Calculated results with some random noise added

According to approximate r2SCAN, vacancy-assisted diffusion of substitutional germanium on titanium sites in TiO2 (space group No. 136) (rutile, net charge -4) has a migration energy along [0 0 1] of 2.42 eV.
According to approximate HSE06, argon hopping between interstitial positions in Si3N4 (space group No. 176) (β-phase, net charge 0) has a migration energy along [0 0 1] of 0.33 eV.
At the approximate HSE06 level, chromium hopping between interstitial positions in BN (space group No. 194) (hexagonal, singly positive, unpaired electrons: 5) shows a migration energy for two-dimensional diffusion in the (0 0 1) plane of 0.18 eV.
According to approximate r2SCAN, fluorine hopping between interstitial positions in NiSi2 (space group No. 225) (fluorite-type) has an Em (3D) of 1.27 eV.
According to approximate HSE06, silicon hopping between interstitial positions in La2O3 (space group No. 164) (hexagonal, net charge 0) has a migration energy for two-dimensional diffusion in the (0 0 1) plane of 1.24 eV.
At the approximate HSE06 level, chlorine hopping between interstitial positions in GeO2 (space group No. 152) (α-quartz, singly positive) shows a migration energy along [0 0 1] of 0.78 eV.
According to approximate r2SCAN, beryllium hopping between interstitial positions in GaP (space group No. 216) (zinc-blende, doubly positive) has an Em (3D) of 0.86 eV.
At the approximate r2SCAN level, oxygen hopping between interstitial positions in BAs (space group No. 216) (zinc-blende, net charge 0) shows an Em (3D) of 2.57 eV.
According to approximate r2SCAN, vacancy-assisted diffusion of substitutional fluorine on oxygen sites in SnO (space group No. 129) (tetragonal, singly positive) has a migration energy for two-dimensional diffusion in the (0 0 1) plane of 1.6 eV.
At the approximate r2SCAN level, vacancy-assisted diffusion of substitutional silicon on yttrium sites in Y2O3 (space group No. 206) (bixbyite, doubly negative) shows an Em (3D) of 2.89 eV.
At the approximate r2SCAN level, manganese hopping between interstitial positions in HfSiO4 (space group No. 141) (zircon-type, triply positive, unpaired electrons: 4) shows a migration energy along [0 0 1] of 0.83 eV.
At the approximate HSE06 level, cobalt hopping between interstitial positions in ZrSiO4 (space group No. 141) (zircon-type, triply positive) (remark: At the highest saddle the closed shell isn't the lowest electronic state; If the spin changes on the way, to 4 unpaired electrons, the barrier in r2SCAN could be as low as 1.07 eV; If the spin changes on the way, to 4 unpaired electrons, the barrier in HSE06 could be as low as 0.86 eV; If the spin changes on the way, to 2 unpaired electrons, the barrier in r2SCAN in the smaller cell could be as low as 1.23 eV) shows a migration energy along [0 0 1] of 1.54 eV.
According to approximate r2SCAN, tantalum hopping between interstitial positions in CaF2 (space group No. 225) (fluorite-type, doubly positive, unpaired electrons: 1) has an Em (3D) of 2.91 eV.
According to approximate HSE06, hydrogen hopping between interstitial positions in ZnSe (space group No. 216) (zinc-blende, singly positive) has an Em (3D) of 0.78 eV.
At the approximate HSE06 level, Mg migration by the vacancy mechanism in HfO2 (space group Pca21) (polar orthorhombic, on Hf's site, paired with a vacancy of Hf, charge -6) (remark: The guest and the vacancy have formal charges of one sign, so they may repel, and be kept together only by the definition) shows a migration energy along [0 0 1] of 2.01 eV.
According to approximate r2SCAN, chromium hopping between interstitial positions in ZrHfO4 (space group No. 7) (ordered ferroelectric, net charge 0, unpaired electrons: 2) (remark: If the spin changes on the way, to 4 unpaired electrons, the barrier in r2SCAN could be as low as 1.94 eV; If the spin changes on the way, to 4 unpaired electrons, the barrier in HSE06 could be as low as 1.79 eV) has a migration energy along [1 0 0] of 2 eV.
At the approximate r2SCAN level, hydrogen hopping between interstitial positions in Si (space group No. 227) (diamond-cubic, singly negative) shows an Em (3D) of 0.6 eV.
According to approximate HSE06, Mo migration by the interstitial mechanism in GaN (space group P63mc) (wurtzite, charge +3, unpaired electrons: 3) (remark: If the spin changes on the way, to 1 unpaired electrons, the barrier in r2SCAN could be as low as 1.70 eV; If the spin changes on the way, to 1 unpaired electrons, the barrier in HSE06 could be as low as 1.93 eV) has a migration energy for two-dimensional diffusion in the (0 0 1) plane of 2.01 eV.
According to approximate r2SCAN, zirconium hopping between interstitial positions in Al5Y3O12 (space group No. 230) (garnet, doubly positive) (remark: At the highest saddle the closed shell isn't the lowest electronic state; If the spin changes on the way, to 2 unpaired electrons, the barrier in r2SCAN could be as low as 1.94 eV; If the spin changes on the way, to 2 unpaired electrons, the barrier in HSE06 could be as low as 2.12 eV) has an Em (3D) of 2.29 eV.
At the approximate r2SCAN level, silver hopping between interstitial positions in Sc2O3 (space group No. 206) (bixbyite, singly positive) shows an Em (3D) of 1.33 eV.
According to approximate r2SCAN, Pd migration by the interstitial mechanism in MgO (space group Fm-3m) (rock-salt, charge +2) has an Em (3D) of 0.95 eV.
According to approximate r2SCAN, boron hopping between interstitial positions in Ga2O3 (space group No. 12) (β-phase, triply positive) has a migration energy along [0 1 0] of 0.87 eV.
According to approximate r2SCAN, silver hopping between interstitial positions in BeO (space group No. 186) (wurtzite, net charge 0, unpaired electrons: 1) has a migration energy for two-dimensional diffusion in the (0 0 1) plane of 1.21 eV.
At the approximate r2SCAN level, phosphorus hopping between interstitial positions in ZnTe (space group No. 216) (zinc-blende, singly negative) (remark: The final single points moved r2SCAN's barrier by -0.15 eV, so it depends on the k-points, or on which electronic state a run finds) shows a barrier to migration along, but not necessarily only along, [1 0 -1] of 0.23 eV.
At the approximate r2SCAN level, carbon hopping between interstitial positions in AlAs (space group No. 216) (zinc-blende, net charge 0, unpaired electrons: 2) (remark: The search reached its limit of time before it had tried every likely hop, so a lower path is likelier than usual; If the spin changes on the way, to 0 unpaired electrons, the barrier in r2SCAN could be as low as 0.93 eV; If the spin changes on the way, to 0 unpaired electrons, the barrier in HSE06 could be as low as 0.80 eV) shows an Em (3D) of 1.55 eV.
According to approximate HSE06, molybdenum hopping between interstitial positions in SnO2 (space group No. 136) (rutile, triply positive, unpaired electrons: 3) (remark: At the lowest form or the saddle a carrier is only weakly bound, and spreads over much of the supercell; If the spin changes on the way, to 1 unpaired electrons, the barrier in r2SCAN could be as low as 1.38 eV; If the spin changes on the way, to 1 unpaired electrons, the barrier in HSE06 could be as low as 1.51 eV) has a migration energy along [1 0 0] of 1.91 eV.
According to approximate r2SCAN, nitrogen hopping between interstitial positions in Al2O3 (space group No. 167) (corundum, triply positive) (remark: r2SCAN's barrier changed by +0.36 eV from the smaller supercell to the larger, so it may not be converged in the cell's size) has an Em (3D) of 2.85 eV.
At the approximate HSE06 level, B migration by the vacancy mechanism in YOF (space group R-3m) (rhombohedral, on Y's site, paired with a vacancy of Y, charge -3) (remark: The lowest form's or the saddle's largest moves, in the smaller cell and then in HSE06, add up to over 0.8 Å, so HSE06's value is less sure) shows a migration energy for two-dimensional diffusion in the (0 0 1) plane of 3.04 eV.
According to approximate r2SCAN, zirconium hopping between interstitial positions in SiGe (space group No. 216) (ordered zinc-blende, net charge 0, unpaired electrons: 2) has an Em (3D) of 1.96 eV.
At the approximate r2SCAN level, O migration by the interstitial mechanism in Ge (space group Fd-3m) (diamond-cubic, charge 0) (remark: At the highest saddle the closed shell isn't the lowest electronic state) shows an Em (3D) of 2.02 eV.
According to approximate r2SCAN, vanadium migration by the vacancy mechanism in Ni (space group Fm-3m) (fcc, on Ni's site, paired with a vacancy of Ni) has an Em (3D) of 0.56 eV.
According to approximate HSE06, germanium hopping between interstitial positions in C (space group No. 227) (diamond-cubic, net charge 0, unpaired electrons: 2) (remark: If the spin changes on the way, to 0 unpaired electrons, the barrier in r2SCAN could be as low as 7.22 eV, or lower if opposite spins part; If the spin changes on the way, to 0 unpaired electrons, the barrier in HSE06 could be as low as 7.20 eV, or lower if opposite spins part) has an Em (3D) of 8.17 eV.